Surrogate-model predictions

[ML-DFT-HSE06] zinc oxide, Nb-F pair (Nb_Zn–F_O) (remark: shallow levels aren't counted): (3+/2+) charge transition level above the VBM = 1.51 eV
[surrogate DFT-HSE06] IGZO in P2/m, Sn-B pair (Sn_Ga–B_In), ordered alloy (remark: shallow levels aren't counted): (2+/+) charge transition level above the VBM = 0.02 eV
[estimated DFT-HSE06] alpha-quartz silica in P3₂21, C-O pair (Cᵢ–O_Si) (remark: shallow levels aren't counted): (2+/+) charge transition level above the VBM = 0.68 eV
[surrogate DFT-HSE06] silicon, Cl-Au pair (Clᵢ–Au_Si) (remark: shallow levels aren't counted): (+/0) charge transition level above the VBM = 0.28 eV
[estimated DFT-HSE06] monoclinic hafnium oxide, vanadium interstitial paired with a Se-for-O substitution (remark: shallow levels aren't counted): (−/2−) charge transition level above the VBM = 5.5 eV
[ML-predicted DFT-HSE06] gallium nitride, B-B pair (B_Ga–B_Ga) (remark: shallow levels aren't counted): (+/0) charge transition level above the VBM = 0.6 eV
[estimated DFT-HSE06] 3C-silicon carbide, K-vacancy pair (Kᵢ–V_C) (remark: shallow levels aren't counted): (2+/+) charge transition level above the VBM = 1.2 eV
[estimated DFT-HSE06] aluminum arsenide, Cl-Li pair (Clᵢ–Li_Al) (remark: shallow levels aren't counted): (0/−) charge transition level above the VBM = 0.46 eV
[ML-estimated DFT-HSE06] aluminum nitride, Sc-Ba pair (Sc_Al–Ba_Al) (remark: shallow levels aren't counted): (+/0) charge transition level above the VBM = 1.06 eV
[surrogate DFT-HSE06] hafnium silicate in I4₁/amd, Ta-As pair (Ta_Si–As_Si) (remark: shallow levels aren't counted): (2+/0) charge transition level above the VBM = 4.11 eV
[ML-predicted DFT-HSE06] bixbyite indium oxide in Ia3̄, La-Be pair (La_In–Be_In) (remark: shallow levels aren't counted): (0/−) charge transition level above the VBM = 1.32 eV
[ML-estimated DFT-HSE06] cadmium telluride, Cr-Ta pair (Crᵢ–Ta_Cd) (remark: shallow levels aren't counted): (2+/+) charge transition level above the VBM = 0.56 eV
[ML-DFT-HSE06] BN in F-43m, interstitial Be next to interstitial O (remark: shallow levels aren't counted): (0/−) charge transition level above the VBM = 5.42 eV
[ML-predicted DFT-HSE06] HZO in Pc, vacancy-As pair (V_O–As_Hf), ordered alloy (remark: shallow levels aren't counted): (+/−) charge transition level above the VBM = 3.88 eV
[ML-DFT-HSE06] α-Al2O3 in R-3c, Be on Al's site next to Zr on Al's site (remark: shallow levels aren't counted): (+/0) charge transition level above the VBM = 0.75 eV
[ML-predicted DFT-HSE06] magnesium oxide, Ga-C pair (Ga_Mg–C_O) (remark: shallow levels aren't counted): (+/0) charge transition level above the VBM = 2.64 eV
[surrogate DFT-HSE06] rutile tin dioxide, Y-Ti pair (Y_Sn–Ti_Sn) (remark: shallow levels aren't counted): (+/0) charge transition level above the VBM = 0.57 eV
[estimated DFT-HSE06] cuprous oxide in Pn3̄m, H-Co pair (Hᵢ–Coᵢ) (remark: shallow levels aren't counted): (+/0) charge transition level above the VBM = 1.27 eV
[estimated DFT-HSE06] m-zirconia, Ti-In pair (Ti_Zr–In_Zr) (remark: shallow levels aren't counted): (0/−) charge transition level above the VBM = 0.67 eV
[surrogate DFT-HSE06] zinc-blende InP in F-43m, Be on In's site next to W on In's site (remark: shallow levels aren't counted): (2+/+) charge transition level above the VBM = 0.62 eV
[ML-DFT-HSE06] zinc-blende GaP in F-43m, Be on Ga's site next to interstitial F (remark: shallow levels aren't counted): (0/2−) charge transition level above the VBM = 1.08 eV
[surrogate DFT-HSE06] β-gallium oxide in C2/m, Fe-C pair (Feᵢ–C_O) (remark: shallow levels aren't counted): (+/0) charge transition level above the VBM = 2.91 eV
[ML-estimated DFT-HSE06] cubic diamond (carbon), I-Bi pair (I_C–Bi_C) (remark: shallow levels aren't counted): (0/−) charge transition level above the VBM = 4.56 eV
[surrogate DFT-HSE06] zinc-blende GeSi in F4̄3m, vacancy-Sn pair (V_Si–Sn_Si), ordered alloy (remark: shallow levels aren't counted): (0/−) charge transition level above the VBM = 0.43 eV
[ML-predicted DFT-HSE06] β-silicon nitride, Sb-P pair (Sb_Si–P_Si) (remark: shallow levels aren't counted): (2−/4−) charge transition level above the VBM = 5.42 eV
[ML-predicted DFT-HSE06] zinc telluride, Ni-Mn pair (Ni_Zn–Mn_Zn) (remark: shallow levels aren't counted): (+/0) charge transition level above the VBM = 0.06 eV
[ML-estimated DFT-HSE06] gallium arsenide, Mn-As pair (Mn_Ga–As_Ga) (remark: shallow levels aren't counted): (+/0) charge transition level above the VBM = 0.69 eV
[ML-predicted DFT-HSE06] A-type lanthanum oxide, vacancy-B pair (V_O–B_La) (remark: shallow levels aren't counted): (+/0) charge transition level above the VBM = 4.24 eV
[surrogate DFT-HSE06] α-quartz germanium dioxide, S-Na pair (S_O–Na_Ge) (remark: shallow levels aren't counted): (−/2−) charge transition level above the VBM = 4.01 eV
[surrogate DFT-HSE06] Si2N2O in Cmc21, Ta on Si's site next to Zn on Si's site (remark: shallow levels aren't counted): (+/0) charge transition level above the VBM = 0.5 eV
[surrogate DFT-HSE06] diamond-cubic Ge in Fd-3m, Be on Ge's site next to O on Ge's site (remark: shallow levels aren't counted): (0/−) charge transition level above the VBM = 0.66 eV